Q: What does ML-r²SCAN give for ErAs/CdZnTe2(110)?
A: The interfacial energy is 0.30 J m-2.

Q: What does ML-r²SCAN give for LaIr2 on AlGaSb2(001)?
A: The interfacial energy is 0.21 J m-2.

Task: estimate the ML-r²SCAN result for ErGa3/AlGaSb2(001).
Answer: interfacial energy 0.39 J m-2

Task: estimate the ML-r²SCAN result for ScRe2/AlGaN2(0001).
Answer: interfacial energy -0.48 J m-2

Task: estimate the ML-r²SCAN result for ZrIr2 on BP(110).
Answer: interfacial energy 1.40 J m-2

Task: estimate the ML-r²SCAN result for Ca3Au on AlN(0001).
Answer: interfacial energy 1.34 J m-2

Task: estimate the ML-r²SCAN result for TiSe/GaSb(110).
Answer: interfacial energy 0.75 J m-2

Task: estimate the ML-r²SCAN result for NbH2/CdSe(0001).
Answer: interfacial energy 0.55 J m-2

Q: What does ML-r²SCAN give for V2Ga5 on InGaAs2(110)?
A: The interfacial energy is 1.03 J m-2.

Task: estimate the ML-r²SCAN result for NbB2 on GaAs(001).
Answer: interfacial energy 1.38 J m-2

Task: estimate the ML-r²SCAN result for Y3Ge5 on AlGaN2(10-10).
Answer: interfacial energy 0.60 J m-2

Q: What does ML-r²SCAN give for HfSn/AlGaSb2(001)?
A: The interfacial energy is 0.52 J m-2.

Q: What does ML-r²SCAN give for Ni3Ge on Ga2AsP(110)?
A: The interfacial energy is 0.95 J m-2.

Q: What does ML-r²SCAN give for ZrRuSi/GaAs(001)?
A: The interfacial energy is 0.69 J m-2.

Q: What does ML-r²SCAN give for LaC2/BAs(001)?
A: The interfacial energy is -0.28 J m-2.

Task: estimate the ML-r²SCAN result for NiAs/Ge(110).
Answer: interfacial energy 0.76 J m-2

Q: What does ML-r²SCAN give for CoSn2/AlSb(110)?
A: The interfacial energy is 0.62 J m-2.

Task: estimate the ML-r²SCAN result for AuPb2 on GaP(110).
Answer: interfacial energy 0.81 J m-2

Task: estimate the ML-r²SCAN result for TiAl/N-terminated diamond(110).
Answer: interfacial energy 3.93 J m-2

Task: estimate the ML-r²SCAN result for ErSi on CdS(000-1).
Answer: interfacial energy -1.64 J m-2

Task: estimate the ML-r²SCAN result for Sc5Si3/Si(110), with interfacial Zr.
Answer: interfacial energy 0.22 J m-2

Q: What does ML-r²SCAN give for Ru2Si/Ge(001)?
A: The interfacial energy is 0.80 J m-2.

Q: What does ML-r²SCAN give for Mg2Au/AlGaN2(000-1)?
A: The interfacial energy is 1.17 J m-2.

Q: What does ML-r²SCAN give for NiGe on InGaAs2(110)?
A: The interfacial energy is 1.00 J m-2.

Task: estimate the ML-r²SCAN result for YZn/AlP(110).
Answer: interfacial energy -0.68 J m-2

Q: What does ML-r²SCAN give for Sc5Sn3 on AlN(0001)?
A: The interfacial energy is 1.51 J m-2.

Q: What does ML-r²SCAN give for Hf2Au/GaN(0001)?
A: The interfacial energy is -0.23 J m-2.

Q: What does ML-r²SCAN give for Pt5Ga3/diamond(001)?
A: The interfacial energy is 4.01 J m-2.

Task: estimate the ML-r²SCAN result for AuSn/InGaAs2(001).
Answer: interfacial energy 0.62 J m-2

Q: What does ML-r²SCAN give for TiGe2/InAs(110)?
A: The interfacial energy is 0.97 J m-2.

Q: What does ML-r²SCAN give for Mo3Ge/GaN(0001)?
A: The interfacial energy is 1.82 J m-2.

Task: estimate the ML-r²SCAN result for TiSi2 on InAs(110).
Answer: interfacial energy 1.12 J m-2